formula, symmetry, theory, elastic anisotropy index Aᵁ
Mn8Sc3Si5Ge, "R-3m, #166", ML-r2SCAN meta-GGA, 0.187
Sr2Ni4Ge3Bi, P-4m2, ML-r2SCAN meta-GGA, 0.37
Sn2NiMg7La3, "C222_1, #20", ML-r2SCAN meta-GGA, 0.42
Pd4MnGa3, Pmm2, ML-r2SCAN meta-GGA, 2.22